- BiInO3 (#148): ML-r²SCAN+U shifted to the HSE06 gap Abbe number 18.3
- Cu3Si3BiRhO12 (#2): ML-r²SCAN+U shifted to the HSE06 gap Abbe number 15.6
- RbBe8Ga7F38 (#115): ML-r²SCAN shifted to the HSE06 gap Abbe number 113
- S2O5F2 (P-421c): ML-r²SCAN+rVV10 shifted to the HSE06 gap Abbe number 87
- SrHfBr6 (#163): ML-r²SCAN+U+rVV10 shifted to the HSE06 gap Abbe number 21.6
- Sr2LiF5 (#71): ML-r²SCAN+U shifted to the HSE06 gap Abbe number 103
- Cd2SeBrCl (#12): ML-r²SCAN+rVV10 shifted to the HSE06 gap Abbe number 14.6
- C8I8Cd2N16 (#2): ML-r²SCAN+rVV10 shifted to the HSE06 gap Abbe number 13.4
- NaTl2InF6 (#225): ML-r²SCAN shifted to the HSE06 gap Abbe number 34.8
- Sr3GeO4 (#31): ML-r²SCAN shifted to the HSE06 gap Abbe number 18.7
- RbKZrS3 (#15): ML-r²SCAN+rVV10 shifted to the HSE06 gap Abbe number 10.2
- TlPaH2Cl8 (P-1): ML-r²SCAN+rVV10 shifted to the HSE06 gap Abbe number 24.3
- CaPb2UO6 (P21/c): ML-r²SCAN shifted to the HSE06 gap Abbe number 21.5
- CuN8H16S4I (#79): ML-r²SCAN+rVV10 shifted to the HSE06 gap Abbe number 28.3
- ZrNCl (#59): ML-r²SCAN+rVV10 shifted to the HSE06 gap Abbe number 14.9
- MgSO4 (#60): ML-r²SCAN shifted to the HSE06 gap Abbe number 92
- Cs2SO4 (#70): ML-r²SCAN+rVV10 shifted to the HSE06 gap Abbe number 72
- Ca2ZrZn4S8 (#76): ML-r²SCAN shifted to the HSE06 gap Abbe number 10.9
- LiFeAsO3 (#1): ML-r²SCAN+U shifted to the HSE06 gap Abbe number 22.0
- Zr6H14N4O6 (#14): ML-r²SCAN+rVV10 shifted to the HSE06 gap Abbe number 10.9
- Ba2Ta6O15(SeO3)2 (C2/m): ML-r²SCAN shifted to the HSE06 gap + spin-orbit coupling Abbe number 27.8
- LiFeV2O7 (#4): ML-r²SCAN+U shifted to the HSE06 gap Abbe number 15.9
- Ba5MgCu6As2O17 (#2): ML-r²SCAN shifted to the HSE06 gap Abbe number 16.7
- Pb3Zr2TiO9 (#8): ML-r²SCAN shifted to the HSE06 gap Abbe number 21.7